Source of all values: a machine-learned model estimating the named method's output, not calculations or measurements. Some random noise has been added.

Our estimated r2SCAN estimate of the interfacial segregation energy for an interface between amorphous Ta0.8B0.2O2.3 and Si3Ge(001) containing a single manganese interstitial (remark: an idealized interface; a learned potential made the glass) is -0.1 eV.
The value we adopt for the estimated r2SCAN dopant segregation energy (best interface site relative to the semiconductor interior, negative if the interface is preferred) of interstitial copper at the interface that Si(001) forms with Au2Ga (remark: an idealized interface) is -1.2 eV.
Estimated interface segregation energy (referenced to the dopant inside the semiconductor, negative if the best interface site attracts it) for boron on the Si sublattice at the buried interface of LaZn4-covered Si(001) (remark: an idealized interface) (estimated r2SCAN): -0.9 eV.
Going by estimated r2SCAN, the segregation energy (dopant energy at the best interface site minus that inside the semiconductor) for bismuth substituting for Si where amorphous Y0.8Sr0.2O1.4 meets Si(001) (remark: an idealized interface; a learned potential made the glass) should be -0.03 eV.
Question: For an extra sodium atom between lattice sites where Yb3Ge5 meets Si(111) (remark: an idealized interface), what is the interfacial segregation energy in estimated r2SCAN? Answer: -0.2 eV.
Note on beryllium occupying one Si site at the interface that Si(001) forms with TaNi3 (remark: an idealized interface): segregation energy (final minus initial energy as the dopant leaves the semiconductor interior for the best interface site) with estimated r2SCAN is -2.56 eV.
For an interface between Re and Si(110) containing substitutional antimony (remark: an idealized interface), the segregation energy (negative when the best interface site is more stable than a site inside the semiconductor) expected from estimated r2SCAN is about -0.83 eV.
